# ML estimates (not calculations)

Calculations on Pmmn Ag3Sn(001) on P-3m1 BaMg2As2(0001) with ML-r2SCAN+rVV10 (remark: this method failed a lab check) yield a work of separation W_sep of 0.98 J m-2.